hexagonal Mo₃Te₅(11-20) surface [No. 194] / ML-RPBE / RPBE adsorption energy of H -0.14 eV
Ti2NbCo9 [Ama2] / ML-r²SCAN / ωp 2.73 eV
FeGe/Ga₂AsP(001) / ML-r²SCAN / interface energy per unit area 1.53 J m⁻²
SrYCoO4 [P-1], (2-13) surface / ML-r²SCAN / VBM depth below vacuum 4.33 eV
MoTe₂(0001) (P6₃/mmc) on YScO₃(110) (Pnma) / ML-r²SCAN+rVV10 (remark: this method failed a lab check) / work of separation 0.41 J m⁻²
tetragonal NbV₃Mo₂ [No. 123] / ML-r²SCAN / ωp 6.46 eV
monoclinic La₆TaNbSnO₁₄ [No. 13] / ML-r²SCAN / effective mass (holes) 5.0 m_0
orthorhombic Sr₂SnSb [No. 63] / ML-r²SCAN / room-temperature resistivity 79 μΩ·cm